Fe₂B(001)/YSb(100) interface by ML-r2SCAN+rVV10 (remark: this method failed a lab check) → interface separation energy 2.2 J/m²
ThSiS₄ (I4₁/amd) by ML-r2SCAN → static εr 12